Estimates, from a fitted model

For each compound: ML-estimated band gap [eV]; ML-estimated shear modulus [GPa]; ML-estimated thermal conductivity [W/(m K)]; ML-estimated Debye temperature Θ_D [K]; ML-estimated mean atomic volume [Å³ per atom]
SnIn6Te10 0.95, 12.6, 0.65, 160, 34.9
K2VAgO4 2.84, 13.0, 1.00, 250, 17.16
Zn1.2Mg0.8Ge 0.55, 41.3, 14.4, 360, 18.75
RbCo5O8 1.21, 52, 4.62, 420, 11.17
Na2Ti2.7Sn0.3O7 3.39, 52, 2.26, 540, 12.05
Tb0.9Pr0.1MnO3 1.35, 73, 2.47, 460, 11.65
HgZrO3 3.36, 53, 3.11, 330, 13.04
La5P2S9Cl3 3.15, 22.7, 1.23, 260, 24.5
CaEu2Rb3Br9 3.11, 8.8, 0.68, 150, 37.9
Sr0.02Ba0.98F2 10.49, 25.2, 5.3, 280, 19.79
Tl3SbSe3 1.26, 6.4, 0.318, 110, 29.5
Mg0.99Pb0.01SeO4 (Pnma) 5.25, 42.3, 3.92, 470, 12.25
Ge0.94Sn0.06S 1.54, 20.7, 1.33, 260, 21.3
Pr0.06Gd0.94BSb2O8 3.49, 54, 4.27, 400, 12.50
Cd3P1.8Sb0.2 0.56, 23.1, 1.91, 210, 23.7
Na2BeSnSe4 2.14, 11.5, 1.15, 200, 24.5
Co1.64Fe1.36Sn2S2 0.11, 60, 2.45, 350, 15.84
SrZrTeSe6 1.18, 16.4, 1.00, 190, 27.4
Dy1.7Gd0.3TeO2 2.08, 39.4, 2.96, 260, 19.22
Lu1.9Yb0.1O3 5.59, 74, 7.7, 390, 14.08
Cd0.67Zn0.33S 2.71, 21.5, 5.6, 250, 23.2
Sr0.94Ca0.06Si6N8 3.69, 102, 8.7, 740, 11.63
Cd0.27Ca0.73O 4.23, 71, 6.8, 530, 13.57
Ba2SrWO6 3.65, 40.9, 1.56, 300, 15.76